Estimated by a model fitted to DFT

* rutile SnO2, Te-on-O substitution next to a vacant Sn site: surrogate HSE06 binding energy, neutral complex from neutral partners 4.99 eV
* InGaZnO4, mobile interstitial Mn with charge +4, ordered crystalline: surrogate r2SCAN migration barrier 1.52 eV
* α-Al2O3 [R-3c], C_Al substitution paired with Li at an Al site: surrogate HSE06 pair binding energy at total charge +1 1.66 eV
* zinc-blende GaP, mobile interstitial Mn in charge state +3: surrogate r2SCAN migration energy 1 eV
* monoclinic ZrO2, one Cd atom in place of a host Zr atom and a single F atom replacing O on neighbouring sites: ML-predicted HSE06 energy gain upon Cd_Zr(0) + F_O(+1) → Cd_Zr–F_O(+1) 0.43 eV
* fluorite CaF2, complex of the Ge-on-Ca substitution and one C atom in place of a host Ca atom at nearest-neighbour separation: ML-estimated HSE06 binding energy (positive if they attract) (C_Ca(+3) + Ge_Ca(+2) → C_Ca–Ge_Ca(+5)) -0.76 eV
* Y2O3 [Ia-3], interstitial Ti atoms carrying total charge +3, bixbyite: estimated r2SCAN rate-limiting migration barrier 1.95 eV
* BN [F-43m], complex of the Na_B substitutional defect and one Co atom in an interstitial position at nearest-neighbour separation: surrogate HSE06 (remark: shallow levels aren't counted) E(+1/0) − E_VBM 1.64 eV
* molybdenite (MoS2) [P63/mmc], first-neighbour pair formed by Re occupying one Mo site and interstitial Li: ML-estimated HSE06 (remark: shallow levels aren't counted) +1/0 charge-state transition energy above the VBM 1.38 eV
* diamond cubic Si [Fd-3m], Se_Si-F_i pair: estimated HSE06 Fermi-level-dependent binding energy at the valence band's top 0.05 eV
* MgO [Fm-3m], N atom at an interstitial site carrying total charge -3, rock-salt: surrogate r2SCAN hopping barrier for long-range diffusion 2 eV
* 4H-SiC, As on Si's site next to Ga on C's site: ML-estimated HSE06 binding energy (positive if they attract) (between neutral defects) 3.04 eV
* anatase TiO2 [I41/amd], nitrogen interstitial beside a hydrogen atom at an interstitial site: ML-predicted HSE06 neutral binding energy 1.63 eV
* wurtzite AlN, Mn_Al-S_N complex: ML-estimated HSE06 pair binding energy (Mn_Al(-1) + S_N(+1) → Mn_Al–S_N(0)) 1.03 eV
* Hf0.5Zr0.5O2 in hafnia's polar orthorhombic form, with Hf and Zr in alternate (001) planes, Ca interstitial carrying total charge +2: ML-estimated HSE06 long-range migration barrier 2.19 eV
* zinc-blende AlAs [F-43m], O at an interstitial site immediately neighbouring substitutional P on the Al site: ML-estimated HSE06 association energy for P_Al(+1) + O_i(0) → P_Al–O_i(+1) 0.34 eV